Estimated by a model fitted to DFT

Fm-3m ZrN(100) on Pnma LaScO3(100) by surrogate r²SCAN+rVV10 (remark: this method failed a lab check: work of separation) => interface separation energy 1.78 J/m^2
cubic PaAs(100)/tetragonal ZnSb2O6(100) interface by surrogate r²SCAN+rVV10 (remark: this method failed a lab check: work of separation) => interface separation energy 4.09 J/m^2